Estimates, from a fitted model

# ML-estimated band gap [eV]; ML-estimated coefficient of thermal conductivity [W/m·K]; ML-estimated formation enthalpy [eV/atom]; ML-estimated melting point T_m [K]
Sc0.15B0.85N: 4.74 12 -1.38 1781
LiGa(GeTe3)2: 0.81 1.0 -0.38 797
KBi7Te3Se8: 0.38 0.66 -0.38 955
BaV1.8P0.2SeO8: 2.36 1.4 -2.26 1101
Rb2ZnP(SH)S3: 3.59 0.78 -0.92 819
Ba3Ho4Cd2Si6S23: 3.02 0.80 -1.55 1397
silver nickel tin selenide (Ag2NiSnSe4): 0.85 0.57 -0.28 902
Sn2SbS0.66Se1.34I3: 1.54 0.44 -0.38 681
TlIO4: 3.59 1.1 -0.51 753
zirconium potassium sodium oxide (Zr3K2Na2O8): 4.95 2.5 -3.03 1790
NdBa2SiO6: 5.34 1.9 -3.42 2186
Sr1.95Ca0.05NiWO6: 3.17 2.9 -2.62 2198
Rb4Hg3Sb2As8S20: 2.08 0.55 -0.45 731
AgFeS1.95Se0.05: 0.80 3.2 -0.39 1112
tin lead iodide (Sn0.9Pb0.1I2): 2.24 0.51 -0.49 587
sodium tantalum dysprosium oxide (NaTaDy2O6): 4.67 1.9 -3.39 2243